Crystal & Symmetry & System & Functional & Cutoff frequency for 50% of the phonon heat transport [1/cm] \\
\hline
Cu₂HgSiSe₂S₂ & No. 5 & at 300 K & ML-r2SCAN meta-GGA & 23.2 \\
La₅O₂NSe₄ & No. 1 & at 300 K & ML-r2SCAN meta-GGA & 38.9 \\
KNa₂In₃O₆ & No. 69 & at 300 K & ML-r2SCAN meta-GGA & 58.5 \\
Sr₂WO₅ & No. 5 & at 300 K & ML-r2SCAN meta-GGA & 45.1 \\